Surrogate-model predictions for possibly hypothetical materials.

| formula | theory | remark | ideal work of separation [J/m2] |
|---|---|---|---|
| CaF$_2$(111) [Fm-3m] on a Sb$_2$TeSe$_2$(0001) [R3m] substrate | ML-r²SCAN+rVV10 | this method failed a lab check | 0.23 |
| RbTbS$_2$(0001) [R-3m] on a CdS(110) [F-43m] substrate | ML-r²SCAN+rVV10 | this method failed a lab check | 0.24 |
| AlP(110) [F-43m] on a CuBSe$_2$(101) [I-42d] substrate | ML-r²SCAN+rVV10 | this method failed a lab check | 1.03 |
| Ca$_3$SnO(110) [Pm-3m] on a Ta$_4$AlC$_3$(0001) [P6$_3$/mmc] substrate | ML-r²SCAN+rVV10 | this method failed a lab check | 1.45 |
| CdS(110) [F-43m] on a Mg$_2$NF(101) [I4$_1$/amd] substrate | ML-r²SCAN+rVV10 | this method failed a lab check | 0.78 |
| Pt(100) [Fm-3m] on an InSe(0001) [R3m] substrate, fit 2 | ML-r²SCAN+rVV10 | this method failed a lab check | 1.22 |
| NbSe$_2$(0001) [P6$_3$/mmc] on a SiC(100) [F-43m] substrate | ML-r²SCAN+rVV10 | this method failed a lab check | 1.79 |
| BaSnO$_3$(100) [Pm-3m] on a Ca$_2$PI(10-14) [R-3m] substrate | ML-r²SCAN+rVV10 | this method failed a lab check | 1.61 |
| Li$_2$S(110) [Fm-3m] on a Cu$_2$GeS$_3$(010) [Cc] substrate | ML-r²SCAN+rVV10 | this method failed a lab check | 1.03 |
| Ta$_3$AlC$_2$(0001) [P6$_3$/mmc] on an InSe(0001) [R3m] substrate | ML-r²SCAN+rVV10 | this method failed a lab check | 1.96 |
| I4/mmm TiAl3(112) on I-42d AgAlTe2(110) | ML-r²SCAN+rVV10 | this method failed a lab check | 1.18 |
| CaNb$_2$O$_6$(100) [Pbcn] on a BaTe(100) [Fm-3m] substrate | ML-r²SCAN+rVV10 | this method failed a lab check | 0.73 |